Surrogate-model predictions

ZnTe (space group F-43m), one In atom in place of a host Zn atom and F at a site normally held by Te on neighbouring sites by ML-HSE06 -> binding energy with the Fermi level at the conduction band's bottom 1.02 eV
BN (space group F-43m), Be_B-Nb_B pair by ML-estimated HSE06 -> binding energy (Fermi level at the valence band's top) 1.54 eV
rutile SnO2, Si substituting for Sn with one Mo atom in place of a host Sn atom as its nearest neighbour by ML-predicted HSE06 -> binding energy of the complex formed via Mo_Sn(+1) + Si_Sn(0) → Mo_Sn–Si_Sn(+1) 0.23 eV
2H-AlN, Cd-on-Al substitution paired with the Al vacancy at nearest-neighbour distance by ML-HSE06 -> binding energy for all-neutral constituents 0.83 eV
zircon, ZrSiO4, S_O-Ta_Zr complex by estimated HSE06 (remark: shallow levels aren't counted) -> E_C − ε(+3/+1) 5.2 eV
monoclinic ZrO2, As_O-Ca_Zr complex by estimated HSE06 -> binding energy of the +5 complex 2.72 eV
diamond cubic Si (space group Fd-3m), complex of the Cr_i defect and a single Se atom replacing Si at nearest-neighbour separation by ML-estimated HSE06 (remark: shallow levels aren't counted) -> +2/+1 level, VBM-referenced 0.23 eV
rutile GeO2, Ca on Ge's site next to F on O's site by surrogate HSE06 -> binding energy (Fermi level at the conduction band's bottom) 1.5 eV